Within ML-r2SCAN with HSE06 band edges, Cl on O's site in Ba3MgSb2O9 (P63/mmc) (in the growth that favours it most) (remark: further charges may be stable) is found to have a formation energy E_f of the defect with charge +1 for a Fermi level at the top of the valence band of -0.40 eV.
Within ML-r2SCAN with HSE06 band edges, a Mg_Cu center in tetragonal HgCuAgSiS4 (I-4) (in the growth regime where the defect forms most readily) (remark: further charges may be stable) is found to have a formation energy E_f of the defect with charge +1 for a Fermi level at the top of the valence band of -0.40 eV.
Within ML-r2SCAN with HSE06 band edges, a Fe_Mg center in tetragonal HfMg2O4 (P4_122) (in the growth regime where the defect forms most readily) (remark: further charges may be stable) is found to have a formation energy E_f of the defect with charge +1 for a Fermi level at the top of the valence band of -3.13 eV.
A H_i center in tetragonal YPO4 (I4_1/amd) (in the growth regime where the defect forms most readily) was studied in ML-r2SCAN with HSE06 band edges (remark: further charges may be stable), where its formation energy E_f of the defect with charge +1 for a Fermi level at the top of the valence band equals -1.87 eV.
A H_i center in orthorhombic BaCO3 (Pmmn) (in the growth regime where the defect forms most readily) was studied in ML-r2SCAN with HSE06 band edges (remark: further charges may be stable), where its formation energy E_f of the defect with charge +1 for a Fermi level at the top of the valence band equals -1.41 eV.
A Se_i center in monoclinic Be3Se2S (Cc) (in the growth regime where the defect forms most readily) was studied in ML-r2SCAN with HSE06 band edges (remark: further charges may be stable), where its formation energy E_f of the defect with charge +1 for a Fermi level at the top of the valence band equals 3.25 eV.
A H_i center in monoclinic PtN2S2 (C2/m) (in the growth regime where the defect forms most readily) was studied in ML-r2SCAN+rVV10 with HSE06 band edges (remark: further charges may be stable), where its formation energy E_f of the defect with charge +1 for a Fermi level at the top of the valence band equals 0.08 eV.
A Na_Be center in tetragonal InBe2AgS4 (I-42m) (in the growth regime where the defect forms most readily) was studied in ML-r2SCAN with HSE06 band edges (remark: further charges may be stable), where its formation energy E_f of the defect with charge +1 for a Fermi level at the top of the valence band equals 1.53 eV.